A machine-learned model estimated all of the following values to approximate the stated functional; they are not calculations or measurements. Some random noise has been added.

Based on estimated r2SCAN+rVV10, the relaxed adhesion energy (work per area to split the interface, minimized over which surface keeps the impurity) for the Cu(111)/ZrC(001) (rock salt structure) junction incorporating S at 6.0 atoms per nm² (remark: this method has passed no lab check, and failed one on pairs that react) is estimated at about 0.7 J/m².
Question: For Ge with interstitial Mn sitting right next to Cr on the Ge sublattice, what is the defect-pair binding energy (all species neutral, positive for attraction) in estimated HSE06? Answer: about 3.1 eV.
[estimated HSE06] The complex binding energy (sum of the two neutral formation energies minus that of the neutral pair) for an empty Ca lattice site and S at a site normally held by F on neighbouring sites in fluorite CaF2 is 4.14 eV.
The estimated r2SCAN functional places the bulk-to-interface transfer energy (dopant energy at the best interface site minus that in the semiconductor) for the Ni_i defect placed at the Yb (fcc)-on-Si(110) interface (remark: an idealized interface) at -2.02 eV.
The neutral-pair binding energy (positive when the pair is more stable than its separate neutral parts) obtained with estimated HSE06 for Co substituting for Zr and Co at a site normally held by Si on neighbouring sites in zircon, ZrSiO4 is 1.11 eV.
For an interface holding a sheet density of 1.1e15 S atoms per cm² between Co(0001) and fluorite-type ThO2(111) (remark: not checked against measurements), we find the estimated r2SCAN relaxed separation energy per unit area to be 0.22 J/m².
Checked the estimated r2SCAN+rVV10 relaxed work of adhesion for the AgMg(110)/rhombohedral MoB2-type MoB2(10-14) boundary decorated with P at a coverage of 0.67 ML (remark: this method has passed no lab check, and failed one on pairs that react) and got 1.8 J/m².
For the Rh(111)/cubic perovskite-type KTaO3(110) interface with F at 5.9 atoms per nm² (remark: not checked against measurements), the estimated r2SCAN relaxed work of separation is about 1.6 J/m2.
If estimated r2SCAN is used for the W_i defect at the boundary between SiGe(110) and a film of TiAl (L10) (remark: an idealized interface), the resulting interface segregation energy (referenced to the dopant inside the semiconductor, negative if the best interface site attracts it) is -2.7 eV.
Estimated HSE06 puts the pair binding energy (neutral charge states, negative if unbound) for a pair of adjacent defects in rutile TiO2 comprising interstitial Zr and a single Al atom replacing Ti at 4.0 eV.
We consider Mo(110) bonded to baddeleyite-type HfO2(111) with O at 2.1 atoms per nm² in between (remark: this method failed a lab check: a work of adhesion's change between two substrates), for which the estimated r2SCAN+rVV10 separation energy per unit area (after relaxation, impurity kept on the side that minimizes the energy) is 1.6 J/m².
In the case of Be substituting for Si as a nearest neighbour of the Cd_Si substitutional defect in SiGe, the neutral-state binding energy from estimated HSE06 is 0.86 eV.
For a system consisting of the nearest-neighbour pair of an extra Pt atom between lattice sites and one La atom in place of a host Zn atom in ZnO (P63mc), the estimated HSE06 pair binding energy (neutral charge states, negative if unbound) is about 0.8 eV.
